Machine-learning estimates for real and hypothetical materials.

[ML-DD-r2SCANH] Na₂LiAlP₂ (Ibam): predicted band gap = 2.96 eV
[ML-HSE] Np₂Ta₂MnTe₄S₃ (P4mm): predicted band gap = 0.00 eV
[ML-HSE] CuIrS₆ (P1̄): predicted band gap = 0.67 eV
[ML-HSE] Cd₃Sn₄O₇ (Cmc2₁): predicted band gap = 1.71 eV
[ML-HSE] Sn₆TeO₃S₂ (I4/mmm): predicted band gap = 0.06 eV
[ML-HSE] UNbO₅ (P222₁): predicted band gap = 3.05 eV
[ML-HSE] Li₂Mn₃Cr(PO₄)₆ (P2₁): predicted band gap = 2.25 eV
[ML-G0W0 with spin-orbit coupling] Sc3KPd2BiSb3 (P21/m): predicted band gap = 0.41 eV
[ML-HSE] Ca₂Hg₃CoO₆ (P6₃/mcm): predicted band gap = 2.67 eV
[ML-HSE] LaZr₂F₁₁ (Ibam): predicted band gap = 8.30 eV
[ML-HSE] TlRhO₂(OH)₂ (P2₁): predicted band gap = 1.85 eV
[ML-HSE] C₁₂H₂₀N₂O₅ (P1̄): predicted band gap = 5.20 eV
[ML-HSE] Sc₂SiSe (P4/mmm): predicted band gap = 0.00 eV
[ML-G0W0 with spin-orbit coupling] K₃Tl₃ZnCl₈ (R32): predicted band gap = 5.44 eV
[ML-GW (G0W0@r2SCAN)] HgMgS₂ (I4̄2d): predicted band gap = 2.64 eV
[ML-HSE] BaSb2F8 (Pbcm): predicted band gap = 6.01 eV